Estimates for ideal, clean interfaces

ScB2(0001) [P6/mmm] on Zr5Si3(10-10) [P6_3/mcm]; ML-r2SCAN+rVV10; work of separation: 5.1 J/m²
Ba2CaWO6(001) [I4/m] on MgSe(100) [Fm-3m]; ML-r2SCAN+rVV10; work of separation: 0.83 J/m²